Properties predicted by machine learning for real and hypothetical materials (not first-principles results):

ML-r2SCAN predicts that a cubic Ca-Zn compound CaZn(100) slab (Pm-3m) has a surface energy γ of 0.94 J m-2.